Machine-learning estimates, not calculations

According to ML-r2SCAN+rVV10, YGe(010) on SrN6(011) (remark: this method failed a lab check: work of separation) has an interfacial work of separation of 0.9 J/m².